Estimates from a network trained on simulations for known or invented materials

* RuAl(110) in contact with fluorite-structured NiSi2(111): ML-r²SCAN+rVV10 (remark: this method failed a lab check) reversible work per unit area to separate the interface into two free surfaces 3.46 J m-2
* Hf2IrGe2 (space group P4/mbm): ML-DFT (r2SCAN) G 92 GPa
* ZnRh2O4 spinel, H in an interstitial position (H(i)): ML-r²SCAN with HSE06 band edges (remark: further charges may be stable) (−1/0) level relative to the valence band maximum 2.43 eV
* SrZn3S4 (space group Pmn21): ML-DFT (r2SCAN) average linear thermal expansion coefficient at 300 K 8.6 ppm/K
* AgSn2AsS4 (space group Pmn21): ML-r²SCAN, without spin-orbit coupling, over all directions conduction-band effective mass 0.55 m₀
* non-crystalline 69.6SnO2–21.7SiO2–8.7Al2O3 (mol%): ML-r²SCAN+rVV10 (remark: a learned potential made the glass) modulus of elasticity 114 GPa
* In0.75Ga0.25As0.5625P0.4375/In0.9375Ga0.0625As on In0.3Ga0.7As(110): ML-HSE06 + spin-orbit coupling (remark: this method failed a lab check) conduction band offset ΔE_c (positive if lower in In0.75Ga0.25As0.5625P0.4375) -0.24 eV
* SnMnO3 (space group R-3), missing Sn atom (v(Sn)): an ML model of the study of a defect (r²SCAN, against HSE06's band edges, with one trapped carrier's self-interaction removed) (remark: further charges may be stable) ΔE_f of the defect at midgap under optimal growth conditions for its formation 4.27 eV
* Zr4O7(O2) (space group P1), Zr on the O site (Zr(O)), under the most favorable growth conditions for the defect: ML-r²SCAN with HSE06 band edges (remark: further charges may be stable) midgap formation energy 3.44 eV
* GdNi9Mo4O22 (space group C2/c): ML-PBEsol+U ε(0) 13.7
* In0.75Al0.25As0.1875P0.8125/In0.875Al0.125P heterojunction grown on GaAs(001): ML-HSE06 + spin-orbit coupling (remark: this method failed a lab check) conduction band offset ΔE_c (positive if lower in In0.75Al0.25As0.1875P0.8125) -0.10 eV
* Na3Sn2ClF6 (space group R-3c), Mg-on-Na substitution (Mg(Na)): ML-r²SCAN with HSE06 band edges (remark: further charges may be stable) (0/+1) level relative to the valence band maximum 3.30 eV